{"compound": "amorphous As49Sb17Se34", "method": "ML-r2SCAN+rVV10", "remark": "a learned potential made the glass", "volumetric mass density [g/cm^3]": 4.93}
{"compound": "Ti3V2Sb3Ir4O2", "space_group": "P1, triclinic", "method": "ML-r2SCAN", "formation energy per atom [eV per atom]": -1.13}
{"compound": "cadmium diphosphide (CdP2)", "space_group": "P43212, tetragonal", "system": "O_P", "method": "an ML model of the study of a defect (r2SCAN, against HSE06's band edges)", "remark": "further charges may be stable", "formation energy of the defect with the Fermi level at mid-gap, under growth conditions that favour it [eV]": 2.28}
{"compound": "Na2Li2SrP2", "space_group": "R-3m, rhombohedral", "system": "(10-14) face", "method": "ML-r2SCAN+rVV10", "valence band maximum below the vacuum level [eV]": 2.98}
{"compound": "Ba3MoO6", "space_group": "P21/c, monoclinic", "method": "ML-r2SCAN", "total (electronic + ionic) dielectric constant": 34.2}
{"compound": "ZnGaF5", "space_group": "C2221", "system": "Nd on Zn's site", "method": "ML-r2SCAN with HSE06 band edges", "remark": "further charges may be stable; 4f levels left out", "(0/+1) CTL above the VBM [eV]": 6.16}
{"compound": "iridium diphosphide (IrP2)", "space_group": "P21/c, monoclinic", "system": "Si_P", "method": "ML-DD-RSH-CAM", "remark": "further charges may be stable", "(-1/0) CTL above the VBM [eV]": 0.00}
{"compound": "a-W–N (49 at.% W and 51 at.% N, mass density 2.565 g cm⁻³)", "method": "ML-r2SCAN+rVV10", "remark": "a learned potential made the glass", "energy of formation [eV per atom]": -0.19}
{"compound": "Ca4BiPO", "space_group": "I4mm, tetragonal", "system": "(100) face", "method": "ML-r2SCAN", "surface energy σ [J m⁻²]": 0.79}
{"compound": "a-ZrAlLaOx (Zr:Al:La = 35:33:32)", "method": "ML-r2SCAN", "remark": "a learned potential made the glass", "zero-frequency dielectric constant": 19.5}
{"compound": "Pt3Sn(111) deposited on MoO3(100)", "method": "ML-r2SCAN+rVV10", "remark": "this method failed a lab check", "reversible work per unit area to separate the interface into two free surfaces [J m⁻²]": 0.61}
{"compound": "CaLaSc3GeO9", "space_group": "P63mc, hexagonal", "system": "Li_Ca", "method": "ML-HSE06", "remark": "further charges may be stable", "(-1/0) CTL above the VBM [eV]": 0.61}
{"compound": "In0.3125Al0.6875P/GaAs on GaP(001)", "method": "ML-HSE06 + SOC", "remark": "this method failed a lab check", "band offset VBM(In0.3125Al0.6875P) − VBM(GaAs) [eV]": -0.94}
{"compound": "lanthanum silver oxysulfide (LaAgOS)", "space_group": "P21/c, monoclinic", "system": "(100) face, from the bulk band edges", "method": "ML-r2SCAN", "valence band maximum below the vacuum level [eV]": 5.08}
{"compound": "Ca2MgBiAs", "space_group": "Cmc21, orthorhombic", "method": "ML-r2SCAN+rVV10", "mh [m_e]": 0.38}
{"compound": "interface between CoSi2 and CdS(0001)", "method": "ML-r2SCAN", "interfacial energy [J m⁻²]": 1.41}